Crystal; Space group; Method; Remark; Result
amorphous Sc30Sn44Te26; -; ML-r2SCAN+rVV10; a learned potential made the glass; energy of formation -0.41 eV per atom
triclinic Tl3Tc2AgBrCl11; #2; ML-r2SCAN+rVV10; -; electron effective mass 4.9 m₀